Machine-learning estimates, not calculations

Im-3m Nb(110) on R-3m LaCuO2(01-12)
functional: ML-r2SCAN+rVV10
remark: this method failed a lab check: work of separation
work of separation: 2.23 J/m²

YGe3(001)/CaTi2O4(010) interface
functional: ML-r2SCAN+rVV10
work of separation: 1.67 J/m²

HfSiS(001)/Si2N2O(110) interface
functional: ML-r2SCAN+rVV10
remark: this method failed a lab check: work of separation
work of separation: 1.47 J/m²

Ti2N(210)/LaMg2(111) interface
functional: ML-r2SCAN+rVV10
work of separation: 2.5 J/m²

P4mm BaTiO3(110) on Cmcm AgCuS(110)
functional: ML-r2SCAN+rVV10
work of separation: 0.68 J/m²

DyCl3(001)/LiO(0001) interface
functional: ML-r2SCAN+rVV10
work of separation: 0.51 J/m²

Ta5B6(010)/Ga2S3(010) interface
functional: ML-r2SCAN+rVV10
remark: this method failed a lab check: work of separation
work of separation: 1.31 J/m²

YB2(11-20)/CuAu3(100) interface
functional: ML-r2SCAN+rVV10
work of separation: 3.29 J/m²

FeSi2(110)/La2O2Se(01-11) interface
functional: ML-r2SCAN+rVV10
work of separation: 1.02 J/m²

Bi(0001) on Pd-terminated PdCoO2(0001)
functional: ML-r2SCAN+rVV10
remark: this method has passed no lab check, and failed one on pairs that react
work of separation: 2.61 J/m²

Ni5Ge3(110)/CrSb(0001) interface
functional: ML-r2SCAN+rVV10
work of separation: 2.56 J/m²

WSi2(110)/CaMg2As2(0001) interface
functional: ML-r2SCAN+rVV10
remark: this method failed a lab check: work of separation
work of separation: 1.74 J/m²